Estimated by a model fitted to DFT

Ag(001) on KMgF3(110) (cubic perovskite structure) by surrogate r2SCAN+rVV10 (remark: this method failed a lab check: a work of adhesion's change between two substrates) -> W_sep 0.5 J/m2
Ir₃Si(101) [I4/mcm] on TmIn₃(100) [Pm3̄m] by surrogate r2SCAN+rVV10 -> W_sep 3.6 J/m2